{"compound": "CsSbF₆", "space_group": "R-3", "method": "ML-r2SCAN", "remark": "without LO-TO splitting", "maximum zone-center phonon frequency (no LO-TO splitting) [cm^-1]": 635}
{"compound": "tantalum vanadium copper telluride (TaVCuTe₆)", "space_group": "P2₁/m", "method": "ML-r2SCAN+rVV10", "remark": "without LO-TO splitting", "maximum zone-center phonon frequency (no LO-TO splitting) [cm^-1]": 242}
{"compound": "nickel fluoride (NiF₃)", "space_group": "P2/m", "method": "ML-r2SCAN+U", "remark": "without LO-TO splitting", "maximum zone-center phonon frequency (no LO-TO splitting) [cm^-1]": 634}
{"compound": "LaTl₈H₆PbO₉", "space_group": "P4mm", "method": "ML-r2SCAN+rVV10", "remark": "without LO-TO splitting", "maximum zone-center phonon frequency (no LO-TO splitting) [cm^-1]": 2826}
{"compound": "Ag2Ni2O5", "space_group": "Fddd", "method": "ML-r2SCAN+U", "remark": "without LO-TO splitting", "maximum zone-center phonon frequency (no LO-TO splitting) [cm^-1]": 593}
{"compound": "SrBe₄Cu₄B₂S₁₀", "space_group": "P-42m", "method": "ML-r2SCAN+rVV10", "remark": "without LO-TO splitting", "maximum zone-center phonon frequency (no LO-TO splitting) [cm^-1]": 733}
{"compound": "Y2Cu5B4O14", "space_group": "P-1", "method": "ML-r2SCAN", "remark": "without LO-TO splitting", "maximum zone-center phonon frequency (no LO-TO splitting) [cm^-1]": 1341}
{"compound": "Zn₄O(AsO₄)₂", "space_group": "P2₁/c", "method": "ML-r2SCAN+rVV10", "remark": "without LO-TO splitting", "maximum zone-center phonon frequency (no LO-TO splitting) [cm^-1]": 911}
{"compound": "strontium magnesium arsenide (Sr₂MgAs₂)", "space_group": "P-6", "method": "ML-r2SCAN+rVV10", "remark": "without LO-TO splitting", "maximum zone-center phonon frequency (no LO-TO splitting) [cm^-1]": 281}
{"compound": "BeCdSi₂N₄", "space_group": "I-4", "method": "ML-r2SCANh", "remark": "without LO-TO splitting", "maximum zone-center phonon frequency (no LO-TO splitting) [cm^-1]": 915}
{"compound": "C₁₅H₁₇Br₂FeN₂O₃", "space_group": "P-1", "method": "ML-r2SCAN+rVV10", "remark": "without LO-TO splitting", "maximum zone-center phonon frequency (no LO-TO splitting) [cm^-1]": 3355}
{"compound": "Cd8Be8O15S", "space_group": "C2", "method": "ML-r2SCAN", "remark": "without LO-TO splitting", "maximum zone-center phonon frequency (no LO-TO splitting) [cm^-1]": 855}
{"compound": "YbSiAs₂", "space_group": "I-42d", "method": "ML-r2SCAN", "remark": "without LO-TO splitting", "maximum zone-center phonon frequency (no LO-TO splitting) [cm^-1]": 434}
{"compound": "TlInAs₂O₇", "space_group": "P-1", "method": "ML-r2SCAN", "remark": "without LO-TO splitting", "maximum zone-center phonon frequency (no LO-TO splitting) [cm^-1]": 932}
{"compound": "C₆H₈AcKS₄", "space_group": "Cmc2₁", "method": "ML-r2SCAN+rVV10", "remark": "without LO-TO splitting", "maximum zone-center phonon frequency (no LO-TO splitting) [cm^-1]": 3321}
{"compound": "MgGa4Se7", "space_group": "C2", "method": "ML-HSEsol", "remark": "without LO-TO splitting", "maximum zone-center phonon frequency (no LO-TO splitting) [cm^-1]": 315}